# ML estimates (not calculations)

Within ML-r²SCAN+rVV10 and r²SCAN, SnH4C6Se2I8Cl2 (space group P-1) is found to have a mean longitudinal polar phonon of 16.2 meV.